CrB [P1], (10-1) surface
functional: ML-DFT (r2SCAN)
E_vac − E_F: 4.5 eV

SiO2(100) (I-42d)/rhombohedral RbLuS2(10-14) heterostructure
functional: ML-r2SCAN+rVV10 with HSE06 band edges
valence band step from RbLuS2 to SiO2: -3.5 eV

RbFeV2O7 [P21/c], (100) surface, from the bulk band edges
functional: ML-hybrid DFT (HSE06)
valence band maximum below the vacuum level: 8.2 eV

Er3CuSnS7 [#173], substitutional vanadium impurity at the Sn site
functional: ML-hybrid DFT (HSE06)
remark: further charges may be stable; 4f levels left out
(+1/0) level relative to the valence band maximum: 0.3 eV